Surrogate-model predictions

formula & functional & remark & ideal work of separation (W$_{sep}$) [J/m2] \\
\hline
tetragonal AgLaOS(102) with a delafossite PtCoO$_2$(01$\bar{1}$2) overlayer & surrogate r²SCAN+rVV10 & this method failed a lab check: work of separation & 1.18 \\
cubic GaAs(110) with an orthorhombic YGe$_3$(010) overlayer & surrogate r²SCAN+rVV10 & this method failed a lab check: work of separation & 1.66 \\